formula & space group & theory & interband contribution to ε$_{2}$ at 5 eV \\
\hline
YCa$_{2}$Ga & Cmcm, No. 63 & ML-DFT-r2SCAN & 4.5 \\
TlNiPd$_{5}$Pt & R$\bar{3}$m, No. 166 & ML-DFT-r2SCAN & 5.3 \\
V$_{5}$Ti & P4/mmm, No. 123 & ML-DFT-r2SCAN & 8.2 \\
Sc$_{8}$SnSe$_{3}$S$_{3}$ & R$\bar{3}$m, No. 166 & ML-DFT-r2SCAN & 6.2 \\
Ni7ZrAs2Te2 & I4/mmm & ML-DFT-r2SCAN & 6.8 \\
SrRh4Al2Ge4 & I-42m & ML-DFT-r2SCAN & 10 \\
La2PdAu3Sn2 & P3m1 & ML-DFT-r2SCAN & 7.9 \\
ScMnRhSn & F$\bar{4}$3m, No. 216 & ML-DFT-r2SCAN & 10 \\
ScSn2C & P42/mbc & ML-DFT-r2SCAN & 9 \\
Sb$_{4}$YSe$_{4}$ & C2/m, No. 12 & ML-DFT-r2SCAN & 7.4 \\
Ca$_{2}$Pt$_{2}$Pd & Immm, No. 71 & ML-DFT-r2SCAN & 6.2 \\
Sc$_{2}$Pd$_{2}$Ir & C2/c, No. 15 & ML-DFT-r2SCAN & 10 \\
RhScAs & P2$_{1}$/c, No. 14 & ML-DFT-r2SCAN & 9 \\
Ba$_{2}$AlGe$_{3}$ & Cm, No. 8 & ML-DFT-r2SCAN & 7.3 \\
Zr$_{2}$Sc$_{3}$Ti$_{4}$Ni$_{15}$ & P1, No. 1 & ML-DFT-r2SCAN & 8.3 \\
Ru$_{5}$GeP & P4/mmm, No. 123 & ML-DFT-r2SCAN & 9 \\
Ti$_{4}$MnCo$_{3}$ & P4/mmm, No. 123 & ML-DFT-r2SCAN & 10 \\
SrMg$_{8}$AlCo$_{7}$Rh$_{4}$ & Amm2, No. 38 & ML-DFT-r2SCAN & 4.9 \\
Ba3Au2In7 & R-3m & ML-DFT-r2SCAN & 4.4 \\
Ti$_{4}$C$_{2}$PS & P$\bar{6}$m2, No. 187 & ML-DFT-r2SCAN & 11 \\
VAu$_{5}$BeSb$_{3}$ & Pm, No. 6 & ML-r²SCAN+rVV10 & 6.7 \\
HfMg$_{3}$Ti$_{3}$Co$_{18}$Sn$_{2}$ & P4/mmm, No. 123 & ML-DFT-r2SCAN & 7.3 \\
SrAg$_{2}$ & Imma, No. 74 & ML-DFT-r2SCAN & 3.2 \\
Ti$_{3}$W$_{3}$C$_{4}$ & P4/mmm, No. 123 & ML-DFT-r2SCAN & 12 \\